AlP/AlAs0.3125P0.6875 on GaAs(001) by ML-HSE06 with spin–orbit coupling (remark: this method failed a lab check) -> conduction band offset Ec(second layer) − Ec(first layer) 0.1 eV
MgTe0.125S0.875/In0.75Al0.125Ga0.125As0.875P0.125 heterojunction, strained to InP (001) by ML-HSE06 with spin–orbit coupling (remark: this method failed a lab check) -> conduction band offset Ec(second layer) − Ec(first layer) -1.1 eV
AlSb/Si0.125Ge0.875 on In0.375Al0.625As(001) by ML-HSE06 with spin–orbit coupling (remark: this method failed a lab check) -> conduction band offset Ec(second layer) − Ec(first layer) -0.4 eV
Al0.5Ga0.5P/GaAs on AlAs0.5P0.5(110) by ML-HSE06 with spin–orbit coupling (remark: this method failed a lab check) -> conduction band offset Ec(second layer) − Ec(first layer) 0.1 eV
Ge0.25Si0.75/Ge0.0625Si0.9375 heterojunction, strained to Ge (110) by ML-HSE06 with spin–orbit coupling (remark: this method failed a lab check) -> conduction band offset Ec(second layer) − Ec(first layer) -0.1 eV
InP/InP0.375As0.625 heterojunction, strained to GaAs (001) by ML-HSE06 with spin–orbit coupling (remark: this method failed a lab check) -> conduction band offset Ec(second layer) − Ec(first layer) -0.3 eV
In0.875Ga0.125As/Al0.25Ga0.75As0.0625Sb0.9375 on GaAs(110) by ML-HSE06 with spin–orbit coupling (remark: this method failed a lab check) -> conduction band offset Ec(second layer) − Ec(first layer) 0.5 eV
GaAs0.75Sb0.25/In0.125Al0.6875Ga0.1875As on AlP(001) by ML-HSE06 with spin–orbit coupling (remark: this method failed a lab check) -> conduction band offset Ec(second layer) − Ec(first layer) -0.2 eV